Surrogate-model predictions

4H-SiC [P63mc], Be_Si substitution paired with a Ge_C substitution / ML-estimated HSE06 / binding energy for E_F pinned at the conduction band's bottom 0.55 eV
bixbyite In2O3, W_In substitutional defect in the first coordination shell of Ta at a site normally held by In / estimated HSE06 / binding energy (positive if they attract) (between neutral defects) -0.84 eV
C-type Y2O3, C on Y's site next to Zr on Y's site / ML-HSE06 / binding energy (attraction positive) for C_Y(+3) + Zr_Y(+1) → C_Y–Zr_Y(+4) -0.15 eV
θ-Al2O3, complex of the oxygen vacancy and a manganese interstitial / ML-estimated HSE06 / binding energy (positive if they attract) (v_O(+2) + Mn_i(+1) → v_O–Mn_i(+3)) -0.43 eV
2H-WSe2, F substituting for Se next to Ta replacing a W atom / estimated HSE06 / reaction energy gain for F_Se(0) + Ta_W(-1) → F_Se–Ta_W(-1) 0.47 eV
beta-Ga2O3 [C2/m], cadmium on the gallium site paired with a Na_i interstitial / surrogate HSE06 / binding energy (Fermi level at the host's own trapped hole's level) -0.05 eV
baddeleyite (ZrO2), complex of fluorine replacing an oxygen atom and tungsten substituting for zirconium / ML-HSE06 / binding energy with the Fermi level at the conduction band's bottom 0.39 eV
wurtzite GaN [P63mc], Re on Ga's site next to interstitial N / ML-HSE06 / binding energy (positive if they attract) (Re_Ga(+1) + N_i(+1) → Re_Ga–N_i(+2)) 0.89 eV